Machine-learning estimates, not calculations

Fm-3m KH(100) deposited on I4/mmm Sr3Ti2O7(001) by ML-predicted r²SCAN+rVV10 → W_sep 0.85 J m⁻²
P4_2/mnm IrO2(110) deposited on P4_2/mnm MgSb2O6(001) by ML-predicted r²SCAN+rVV10 (remark: this method failed a lab check: work of separation) → W_sep 1.97 J m⁻²
P6_3/mmc LiNbO2(0001) deposited on Pmc2_1 ScAlN2(100) [wurtzite (11-20)] by ML-predicted r²SCAN+rVV10 → W_sep 1.61 J m⁻²
Pm-3m VRh3(100) on Cmcm ZrSi2(010) by ML-predicted r²SCAN+rVV10 → W_sep 5.91 J m⁻²
Ag(111)/rutile-structured OsO2(110) by ML-predicted r²SCAN+rVV10 (remark: this method has passed no lab check, and failed one on pairs that react) → W_sep 1.44 J m⁻²
P4_12_12 Ti5Si4(100) deposited on Fddd BaAu2P4(011) by ML-predicted r²SCAN+rVV10 (remark: this method failed a lab check: work of separation) → W_sep 2.5 J m⁻²
P6_3/mmc Pt2Si3(0001) deposited on P4_2/mnm MoO2(101) by ML-predicted r²SCAN+rVV10 → W_sep 2.41 J m⁻²
Hf(0001) on MoO2(−101) (tugarinovite structure) by ML-predicted r²SCAN+rVV10 (remark: this method has passed no lab check, and failed one on pairs that react) → W_sep 4.05 J m⁻²
Fm-3m Au(100) on I4/m Ti5Se4(100) by ML-predicted r²SCAN+rVV10 → W_sep 1.43 J m⁻²
CuPd(110)/Al-terminated 211 MAX-structured Ti2AlN(0001) by ML-predicted r²SCAN+rVV10 (remark: this method has passed no lab check, and failed one on pairs that react) → W_sep 4.01 J m⁻²
Pm-3m BaNbO3(100) deposited on P4/nmm CaHI(001) by ML-predicted r²SCAN+rVV10 (remark: this method failed a lab check: work of separation) → W_sep 0.76 J m⁻²
Fddd TiGe2(111) deposited on Cmcm ScSi(001) by ML-predicted r²SCAN+rVV10 → W_sep 2.24 J m⁻²
Ibam V6Si5(010) on Fd-3m LaNi2(100) by ML-predicted r²SCAN+rVV10 → W_sep 3.26 J m⁻²
Fm-3m InTe(111) deposited on Im-3m K(111) by ML-predicted r²SCAN+rVV10 → W_sep 1.21 J m⁻²
CuAu(101)/Al-terminated γ-LiAlO2-structured LiAlO2(101) by ML-predicted r²SCAN+rVV10 (remark: this method failed a lab check: a work of adhesion's change between two substrates) → W_sep 1.17 J m⁻²
I4/mmm NbPd3(112) deposited on I4/mmm In(110) by ML-predicted r²SCAN+rVV10 → W_sep 2.51 J m⁻²
Immm Nb3B4(001) deposited on Pm-3m HfRu(110) by ML-predicted r²SCAN+rVV10 → W_sep 4.63 J m⁻²
C2/m CoGe(001) deposited on I4_1/a BaWO4(001) by ML-predicted r²SCAN+rVV10 (remark: this method failed a lab check: work of separation) → W_sep 1.24 J m⁻²
Pm-3m HfRu(100) deposited on P6_3/mmc Ti(0001) by ML-predicted r²SCAN+rVV10 → W_sep 5.4 J m⁻²
P6_3/mmc V2GaC(10-10) deposited on P3_121 BaZnO2(01-12) by ML-predicted r²SCAN+rVV10 (remark: this method failed a lab check: work of separation) → W_sep 1.19 J m⁻²
Fd-3m Fe3O4(110) deposited on P6_3/mmc Mg(0001) by ML-predicted r²SCAN+rVV10 → W_sep 1.51 J m⁻²
P4/mcc NbTe4(110) deposited on P-42_1c Pd4Se(110) by ML-predicted r²SCAN+rVV10 → W_sep 1.94 J m⁻²
Pbam Ru5Si3(100) deposited on R-3m NaTmS2(0001) by ML-predicted r²SCAN+rVV10 (remark: this method failed a lab check: work of separation) → W_sep 1.2 J m⁻²
P6_3mc CdS(10-10) deposited on Pa-3 MgSe2(100) by ML-predicted r²SCAN+rVV10 → W_sep 0.57 J m⁻²
P6/mmm YSi2(11-20) deposited on P6/mmm YbSi2(11-20) by ML-predicted r²SCAN+rVV10 → W_sep 1.4 J m⁻²
Pt3Sn(111) on Mo2C(110) (ζ-Fe2N structure) by ML-predicted r²SCAN+rVV10 (remark: this method has passed no lab check, and failed one on pairs that react) → W_sep 3.75 J m⁻²
I4/mmm SrO2(001) on R-3m Ba2NF(10-14) by ML-predicted r²SCAN+rVV10 → W_sep 0.68 J m⁻²
I4/mcm Hf2Si(211) deposited on Fm-3m SrF2(111) by ML-predicted r²SCAN+rVV10 (remark: this method failed a lab check: work of separation) → W_sep 0.96 J m⁻²
Im-3m W(100) deposited on P4_132 Nb3Al2C(100) by ML-predicted r²SCAN+rVV10 → W_sep 5.87 J m⁻²
Co(0001)/rutile-structured RuO2(101) by ML-predicted r²SCAN+rVV10 (remark: this method has passed no lab check, and failed one on pairs that react) → W_sep 3.03 J m⁻²
Fm-3m Pd(111) deposited on P6_3/mmc Co(0001) by ML-predicted r²SCAN+rVV10 → W_sep 3.84 J m⁻²
Ga(010) on Ta3N5(110) (pseudobrookite structure) by ML-predicted r²SCAN+rVV10 (remark: this method failed its lab check) → W_sep 1.17 J m⁻²